Rough figures, taken from calculations and perturbed at random.

Entry for the carbon–nitrogen complex (C_O–N_O) in monoclinic gallium oxide: approximate PBE0 metastable transition level above valence band (+2/+1) = about 3.26 eV.
Approximate DFT (r2SCAN) migration barrier (within the (0 0 1) plane) for antimony diffusing interstitially in hexagonal boron nitride (P6₃/mmc, 1- charge state) (remark: The lowest form's or the saddle's largest moves, in the smaller cell and then in HSE06, add up to over 0.8 Å, so HSE06's value is less sure): about 0.07 eV.
For the titanium–zirconium complex (Ti_Hf–Zr_Hf) in hafnium oxide (Pca2₁), approximate hybrid DFT (HSE06) gives the binding energy (positive if they attract) (Ti_Hf(0) + Zr_Hf(0) → Ti_Hf–Zr_Hf(0)) as -0.27 eV.
For the lowest energy found relative to the nearest pair (charge +2, 5.68 Å apart) for the tellurium–tellurium complex (Te_As–Te_As) in cubic aluminum arsenide, the approximate DFT (r2SCAN) value is -0.03 eV.
Within the approximate DFT (r2SCAN) approximation, the binding energy (positive if they attract) (Al_Zr(0) + Ga_Hf(+1) → Al_Zr–Ga_Hf(+1)) for the aluminum–gallium complex (Al_Zr–Ga_Hf) in ordered Hf₀.₅Zr₀.₅O₂ (Pc, an ordered alloy) (remark: the host may rearrange around Al_Zr–Ga_Hf(+1); the host may rearrange around Ga_Hf(+1)) takes the value 0.6 eV.
Within the approximate DFT (r2SCAN) approximation, the migration barrier (in all three dimensions) for chromium diffusing interstitially in anatase titanium dioxide (I4₁/amd, 3+ charge state, unpaired electrons: 3) takes the value 0.95 eV.
With approximate DFT (r2SCAN), the lowest energy found relative to the nearest pair (charge 0, 3.22 Å apart) for the calcium–chlorine complex (Ca_Al–Cl_O) in corundum (alumina) is about 0.43 eV.
Within approximate hybrid DFT (HSE06), the metastable transition level below conduction band (+1/0) for the phosphorus–oxygen complex (P_C–Oᵢ) in 4H-silicon carbide (remark: P_C–O_i(+1) is lower with its parts further apart) comes to 0.23 eV.
Our approximate hybrid DFT (HSE06) estimate of the binding energy (positive if they attract) (between neutral defects) for the boron–carbon complex (B_Al–C_N) in w-aluminum nitride is about 0.4 eV.
The entry for PbI2 on SnS records the approximate r²SCAN+rVV10 with HSE06 band edges electron barrier from the lower sheet into the upper as about -1.58 eV.
